These calculated values have been blurred a little, so none is exact.

As for a Σ27(115) grain boundary in Cu with C in hole 1, in a 2-fold cell, the segregation energy per defect with approximate r2SCAN (Ansatz, relaxing) comes out at -1.16 eV.
According to approximate r2SCAN, the segregation energy per defect for the C-doped Cu Σ11(113) grain boundary (interstitial site 1, 3-fold cell) equals about -0.66 eV.
For a system consisting of a Σ3(112) grain boundary in Mo with a vacancy at the compressed site (2-fold supercell), the approximate r2SCAN segregation energy per defect is about -0.16 eV.
In the approximate r2SCAN (VASP, on a learned potential's structure, cutoff ev: 450, mesh ang: 32) description of the Cu Σ11(113) GB in a 3× cell co-doped with C (interstitial site 1 plus loose substitutional site) and P (tight substitutional site), the segregation energy per defect is -0.48 eV.
For a Σ13(510) GB in Cu containing an interstitial C impurity in cavity 2, the segregation energy per defect expected from approximate LDA (VASP, on a learned potential's structure, mesh ang: 32) is -0.66 eV.
Here the segregation energy per defect for Cu Σ11(332) GB + C_i (site 1) + O_Cu (loose site) is given by approximate r2SCAN (Ansatz, on a learned potential's structure, cutoff ev: 700, mesh ang: 32) as about -1.01 eV.
The value we adopt for the approximate r2SCAN (Ansatz, on a learned potential's structure, mesh ang: 32, spin orbit: True) segregation energy per defect of a Σ27(552) grain boundary in W, second form, with F for its roomy atom and H for its tight atom is about -0.82 eV.
The approximate r2SCAN (Ansatz, on a learned potential's structure, mesh ang: 24) functional places the segregation energy per defect for the sulfur-substituted Σ5(210) grain boundary in iridium (roomy site) at about -2.32 eV.
Property: segregation energy per defect; system: a (20-21) grain boundary in ruthenium doped interstitially with oxygen at position 2; approximate r2SCAN (VASP, on a learned potential's structure, cutoff ev: 450, mesh ang: 32, semicore: True) value: about -0.95 eV.
Evaluating the segregation energy per defect for the Ru Σ7(0001) twist grain boundary with O at interstitial site 1 and P substituted at the loose site with approximate r2SCAN gives about -1.64 eV.
Based on approximate LDA (VASP, on a learned potential's structure), the segregation energy per defect for a Σ3(112) grain boundary in Cu with S in hole 1 and O in hole 2 and O for its tight atom is estimated at about -0.3 eV.
[approximate LDA (VASP, on a learned potential's structure, mesh ang: 32)] The segregation energy per defect for the Ru(10-11) GB with C_i at site 1 and C_i at site 2 is about -0.49 eV.
[approximate r2SCAN (Ansatz, on a learned potential's structure, mesh ang: 45)] The segregation energy per defect for a Σ13(134) grain boundary in W with H in hole 2 is -1.03 eV.
The approximate r2SCAN (VASP, on a learned potential's structure, coarse mesh) value of the segregation energy per defect for a Σ9(221) coincidence-site-lattice boundary in copper hosting carbon in interstitial cavity no. 3 is -0.4 eV.
Approximate r2SCAN (VASP, on a learned potential's structure, cutoff ev: 450, mesh ang: 32, semicore: True) segregation energy per defect for a Σ9(114) grain boundary in W, second form, with Cl for its roomy atom: -2.5 eV.
For a Σ5(210) grain boundary in Rh with Cl for its roomy atom, approximate r2SCAN gives the segregation energy per defect as about -2.26 eV.
The segregation energy per defect for the C-doped Cu Σ13(134) GB (C_i at site 1 + C_Cu at the tight site), according to approximate r2SCAN (Ansatz, on a learned potential's structure, mesh ang: 48), is about -1.21 eV.
